Machine-learning estimates, not calculations

Calculations on I-42d MgSiAs2(001) on Pm-3m CsBr(100) with surrogate r2SCAN+rVV10 yield a separation work of 0.8 J/m^2. With surrogate r2SCAN+rVV10, we obtain for TaN(10-10) (P-62m) on RbErS₂(0001) (remark: this method failed a lab check: work of separation) a separation work of 0.4 J/m^2. Calculations on Ta₃Al₂C(110) on Cs₂TeCl₆(110) with surrogate r2SCAN+rVV10 (remark: this method failed a lab check: work of separation) yield a separation work of 1.7 J/m^2. Calculations on MgPd(110) on ThSe₂(100) with surrogate r2SCAN+rVV10 (remark: this method failed a lab check: work of separation) yield a separation work of 1 J/m^2. With surrogate r2SCAN+rVV10, we obtain for Im-3m Nb(110) on P63mc GaN(11-20) (remark: this method failed a lab check: work of separation) a separation work of 3 J/m^2. Calculations on ZrRu(100) on Ni₃P(110) with surrogate r2SCAN+rVV10 yield a separation work of 3.9 J/m^2. Calculations on Immm Li2PdO2(001) on Fd-3m MgAl2O4(100) with surrogate r2SCAN+rVV10 yield a separation work of 1.8 J/m^2. Calculations on Al(111) on LaPb₃(100) with surrogate r2SCAN+rVV10 yield a separation work of 1.5 J/m^2. Calculations on Pm-3m Pd3Sn(100) on C2/m Ni3Sn4(20-1) with surrogate r2SCAN+rVV10 yield a separation work of 3.1 J/m^2. Calculations on Pt₂Si₃(10-10) on PdS₂(001) with surrogate r2SCAN+rVV10 (remark: this method failed a lab check: work of separation) yield a separation work of 0.6 J/m^2. With surrogate r2SCAN+rVV10, we obtain for Li(110) on MoN(0001) (remark: this method has passed no lab check, and failed one on pairs that react) an ideal work of separation (W_sep) of 3.3 J/m^2. With surrogate r2SCAN+rVV10, we obtain for Ni(111) on BaSi₂O₅(100) (remark: this method failed a lab check: work of separation) a separation work of 0.3 J/m^2.